Neither calculated nor measured, every value below is a machine-learned model's estimate of what the named method would find. Some random noise has been added.

The ML-estimated r2SCAN number for the interface segregation energy (lowest-energy interface site minus semiconductor bulk site) of the Cu_i defect at the buried interface of Pt-covered Ge(110) (remark: an idealized interface) is -1.45 eV.
We consider interstitial C where MoAl5 (relaxed from COD 1522874) meets Si(111) (remark: an idealized interface), for which the ML-estimated r2SCAN minimum segregation energy (interface minus semiconductor interior, at the most favourable site) is -3.68 eV.
Entry for Al on the Ge sublattice where PtGa2 meets Ge(111) (remark: an idealized interface): ML-estimated r2SCAN dopant segregation energy = about -0.8 eV.
For a system consisting of one Li atom in an interstitial position at the boundary between Ge(001) and a film of Hf2Si (remark: an idealized interface), the ML-estimated r2SCAN interfacial segregation energy (energy at the preferred interface site, taking the semiconductor interior as zero) is about -0.3 eV.
Next is Ge on the Si sublattice at the interface between ErBi and Si(111) (remark: an idealized interface), where ML-estimated r2SCAN puts the segregation energy (best interface site versus semiconductor bulk, negative values favour pile-up) at -0.39 eV.
For substitutional S on the Si site at the junction of HfGe2 and Si(110) (remark: an idealized interface), we find the ML-estimated r2SCAN best-site segregation energy (interface minus semiconductor interior) to be -2.57 eV.
At the ML-estimated r2SCAN level, the segregation energy (energy change on moving the dopant from inside the semiconductor to its most stable interface site) for a substitutional P atom sitting between the Sb (arsenic type) film and the Si(001) surface (remark: an idealized interface) is about -0.24 eV.
With exchange and correlation described by ML-estimated r2SCAN, the dopant segregation energy (positive if the dopant prefers the semiconductor interior to every interface site) for the Al interstitial at the interface of Si(001) with an overlayer of ScRh3 (relaxed from COD 2310176) (remark: an idealized interface) is -2.8 eV.
The ML-estimated r2SCAN prediction for the segregation energy (dopant energy at the best interface site minus that inside the semiconductor) of an extra Mo atom between lattice sites where TiIr3 meets Si(001) (remark: an idealized interface) is about -2.2 eV.
The ML-estimated r2SCAN result for the segregation energy (final minus initial energy as the dopant leaves the semiconductor interior for the best interface site) of an interstitial N atom at the buried interface of Yb3Si5-covered Ge(001) (remark: an idealized interface) is about -3.1 eV.
If ML-estimated r2SCAN is used for Ni2Si on Ge(111) with a single Sb atom replacing Ge at the interface (remark: an idealized interface), the resulting interfacial segregation energy is -0.8 eV.
Note on Ta on Si(001) with an extra Ta atom between lattice sites at the interface (remark: an idealized interface): segregation energy (minimum dopant energy over interface sites minus its energy within the semiconductor) with ML-estimated r2SCAN is -3.0 eV.
Checked the ML-estimated r2SCAN segregation energy (best interface site versus semiconductor bulk, negative values favour pile-up) for Bi on the Ge sublattice at the interface of MoSi2 on Ge(111) (remark: an idealized interface) and got -0.89 eV.
The ML-estimated r2SCAN prediction for the segregation energy (negative when the best interface site is more stable than a site inside the semiconductor) of one C atom in an interstitial position at the plane of contact between amorphous PrYO3 and Ge(001) (remark: an idealized interface; a learned potential made the glass) is -1.96 eV.
For substitutional C on the Si site at the plane of contact between IrGa and Si(111) (remark: an idealized interface), the best-site segregation energy (interface minus semiconductor interior) at the ML-estimated r2SCAN level of theory is -0.7 eV.
Here the dopant segregation energy (best interface site relative to the semiconductor interior, negative if the interface is preferred) for Be at a site normally held by Si at the interface between NbNi3 (relaxed from COD 1522733) and SiGe(001) (remark: an idealized interface) is given by ML-estimated r2SCAN as about -0.7 eV.
According to ML-estimated r2SCAN, the segregation energy per atom (most stable interface position minus a position inside the semiconductor) for the Be-on-Si substitution sitting between the LaSe (relaxed from COD 1539378) film and the Si(111) surface (remark: an idealized interface) equals -1.8 eV.
We consider a single W interstitial at the interface that SiGe(110) forms with SrSi (relaxed from COD 1538529) (remark: an idealized interface), for which the ML-estimated r2SCAN segregation energy (dopant energy at the best interface site minus that inside the semiconductor) is about -1.6 eV.
